Estimated by a model fitted to DFT

Compound; Theory; Work of separation [J/m²]
Fd-3m HfW2(110) on Cmcm YGe3(010); ML-predicted r2SCAN+rVV10; 4.23